Estimated by a model fitted to DFT

compound, functional, remark, work of separation per unit area [J/m2]
P63/mmc Mg(10-11) on Pm-3m MgAu(100), ML-r2SCAN+rVV10, -, 2.36
tetragonal Zr2Ni(110)/trigonal SrMg2Sb2(0001) stack, ML-r2SCAN+rVV10, this method failed a lab check: work of separation, 1.94
hexagonal Zr3Al3C5(0001)/fcc Pb(110) stack, ML-r2SCAN+rVV10, -, 1.5
Fm-3m Ir(100) on P-4m2 CdZnTe2(001) [zincblende (100)], ML-r2SCAN+rVV10, this method failed a lab check: work of separation, 2.43
α-Pt2Si(100)/cubic HoTe(100) stack, ML-r2SCAN+rVV10, -, 2.02
orthorhombic Ti3B4(001)/cubic InAs(110) stack, ML-r2SCAN+rVV10, this method failed a lab check: work of separation, 1.96
TiSi2(111) (Fddd)/orthorhombic BaB2Se6(001) stack, ML-r2SCAN+rVV10, this method failed a lab check: work of separation, 0.44
β′-TaRu(101)/trigonal Sc2C(10-10) stack, ML-r2SCAN+rVV10, -, 2.82